Crystal & Symmetry & Theory & Debye temperature [K] \\
\hline
Ge2 Mg1 Ni2 Sc1 & P$\bar{3}$m1 & ML-r²SCAN & 425 \\
Mg9 P8 Sb4 Sc2 Y4 & Cc & ML-r2SCAN+rVV10 & 396 \\
AgCuIn2Si4 & P-6m2 & ML-r2SCAN+U & 272 \\
La1 Mg1 Pt1 & P2$_1$3 & ML-r2SCAN+rVV10 & 153 \\
Cu2 S4 Zn3 & Cmm2 & ML-r2SCAN+rVV10 & 352 \\
Al3 Au2 Ca10 Ga2 Pt3 & Amm2 & ML-r²SCAN & 226 \\
Cu5Mn4 & Pmn21 & ML-r²SCAN & 372 \\
Bi1 Zn1 & P$\bar{3}$m1 & ML-r2SCAN+rVV10 & 159 \\